Machine-learning estimates for possibly hypothetical materials:

ML-r2SCAN+rVV10 gives Cd3MgO4 [No. 215] a CBM effective mass of 0.187 m₀. ML-r2SCAN+rVV10 gives BeMg4Te5 [No. 82] a direction-averaged phonon thermal conductivity of the isotopically pure crystal at room temperature from the Boltzmann transport equation with r2SCAN of 12.4 W m⁻¹ K⁻¹. ML-DFT (r2SCAN) predicts that the interface between Sb and amorphous ZrO2 (remark: a learned potential made the glass; this method failed a lab check) has an effective work function (EWF) of 4.52 eV. ML-DFT (r2SCAN) gives the interface between crystalline CrNb and amorphous HfSiO4 (remark: a learned potential made the glass) an unrelaxed work of separation of 2.36 J/m².